Estimates for ideal, clean interfaces

Q: What does ML-predicted r2SCAN+rVV10 give for Cmcm ZrSi2(021) on Fm-3m YSb(100)?
A: The work of separation is 1.09 J/m².

Q: What does ML-predicted r2SCAN+rVV10 give for I41/amd Sn(100) on R-3m AgScO2(01-12) (remark: this method failed a lab check: work of separation)?
A: The work of separation is 0.74 J/m².

Task: estimate the ML-predicted r2SCAN+rVV10 result for strontium stannate (001) with a rhodium(001) overlayer (remark: this method failed a lab check: a work of adhesion's change between two substrates).
Answer: work of separation 2.34 J/m²

Task: estimate the ML-predicted r2SCAN+rVV10 result for I4/mmm Sr3Ti2O7(001) on P4/nmm CaHBr(001).
Answer: work of separation 0.36 J/m²

Task: estimate the ML-predicted r2SCAN+rVV10 result for silver oxide (100) [Pn-3m] with a Nb4N5(001) [I4/m] overlayer (remark: this method failed a lab check: work of separation).
Answer: work of separation 3.29 J/m²

Q: What does ML-predicted r2SCAN+rVV10 give for ruthenium(0001) [P6_3/mmc] with an YPt2(100) [Fd-3m] overlayer?
A: The work of separation is 3.52 J/m².

Task: estimate the ML-predicted r2SCAN+rVV10 result for Cmcm CsCuO(110) on I41/amd YPO4(100).
Answer: work of separation 0.34 J/m²

Task: estimate the ML-predicted r2SCAN+rVV10 result for dizirconium silicide (101) [I4/mcm] with an IrGe(001) [Pnma] overlayer.
Answer: work of separation 3.61 J/m²

Q: What does ML-predicted r2SCAN+rVV10 give for scandium monotelluride (10-10) [P6_3/mmc] with a Ta2GaC(0001) [P6_3/mmc] overlayer?
A: The work of separation is 1.61 J/m².

Q: What does ML-predicted r2SCAN+rVV10 give for zinc telluride (110) [F-43m] with a lithium bromide (100) [Fm-3m] overlayer?
A: The work of separation is 0.16 J/m².

Q: What does ML-predicted r2SCAN+rVV10 give for BaNb4O6(001) [P4/mmm] with an AuSn(10-11) [P6_3/mmc] overlayer?
A: The work of separation is 1.03 J/m².

Task: estimate the ML-predicted r2SCAN+rVV10 result for praseodymium nitride (100) [Fm-3m] with a Ta2AlC(0001) [P6_3/mmc] overlayer (remark: this method failed a lab check: work of separation).
Answer: work of separation 2.59 J/m²